Estimates for ideal, clean interfaces

Compound & Functional & Remark & Work of separation W$_{sep}$ [J m⁻²] \\
\hline
Pbcn V2C(110) on Cmcm Fe3Al2Si4(010) & ML-r²SCAN+rVV10 & - & 4.83 \\
Pm-3n Nb3Ge(111) on Im-3m Li(111) & ML-r²SCAN+rVV10 & - & 2.05 \\
P-31m Ta2N(0001) on P21/m HfSe3(001) & ML-r²SCAN+rVV10 & this method failed a lab check: work of separation & 3.01 \\
TiSi$_{2}$(111) (Fddd) on top of cubic Co$_{2}$MnGa(110) & ML-r²SCAN+rVV10 & - & 3.41 \\
cubic TbMg(110) on top of cubic LaPt$_{2}$(111) & ML-r²SCAN+rVV10 & - & 2.31 \\
P42/mnm IrO2(110) on Fm-3m Rb2SnCl6(100) & ML-r²SCAN+rVV10 & this method failed a lab check: work of separation & 0.61 \\
cubic CoSi(100) on top of hexagonal Lu(0001) & ML-r²SCAN+rVV10 & - & 3.95 \\
tetragonal CaCrO$_{4}$(100) on top of rhombohedral Ge$_{4}$As$_{2}$Te$_{7}$(0001) & ML-r²SCAN+rVV10 & - & 0.34 \\
interface between Sn(100) and SnO$_{2}$(100) (rutile structure) & ML-r²SCAN+rVV10 & this method failed a lab check: a work of adhesion's change between two substrates & 0.86 \\
tetragonal TaAs(103) on top of cubic PrH$_{2}$(111) & ML-r²SCAN+rVV10 & - & 1.77 \\
P42/mnm CoGa3(001) on Pm-3m BaZrO3(100) & ML-r²SCAN+rVV10 & this method failed a lab check: work of separation & 1.5 \\
cubic ZrOS(110) on top of orthorhombic Sr$_{2}$Nb$_{2}$O$_{7}$(010) & ML-r²SCAN+rVV10 & - & 1.29 \\
P43212 SiO2(100) on Fm-3m PbSe(111) & ML-r²SCAN+rVV10 & - & 1.47 \\
cubic Pb(111) on top of cubic FeRh(110) & ML-r²SCAN+rVV10 & - & 2.15 \\
hexagonal Ru$_{7}$B$_{3}$(0001) on top of hexagonal Er(0001) & ML-r²SCAN+rVV10 & - & 4.76 \\
P63/mmc CuScO2(10-10) on P63/mmc MoS2(0001) & ML-r²SCAN+rVV10 & - & 0.37 \\
hexagonal AuSn(0001) on top of tetragonal TiGa$_{3}$(112) & ML-r²SCAN+rVV10 & - & 2.1 \\
interface between Co(0001) and WSi-ended W$_{5}$Si$_{3}$(110) (W5Si3 structure) & ML-r²SCAN+rVV10 & this method has passed no lab check, and failed one on pairs that react & 4.64 \\
hexagonal Tc(10$\bar{1}$0) on top of tetragonal NbIr(110) & ML-r²SCAN+rVV10 & - & 5.2 \\
Im-3m W(100) on Cmcm NbB(001) & ML-r²SCAN+rVV10 & - & 5.86 \\
cubic TiTc(110) on top of hexagonal Be(10$\bar{1}$1) & ML-r²SCAN+rVV10 & - & 4.28 \\
tetragonal Zr$_{2}$Si(101) on top of orthorhombic CaBr$_{2}$(010) & ML-r²SCAN+rVV10 & this method failed a lab check: work of separation & 0.85 \\
cubic Fe(110) on top of tetragonal TiSb$_{2}$(112) & ML-r²SCAN+rVV10 & - & 3.2 \\
monoclinic NbSb$_{2}$(20$\bar{1}$) on top of cubic TbZn(110) & ML-r²SCAN+rVV10 & - & 2.2 \\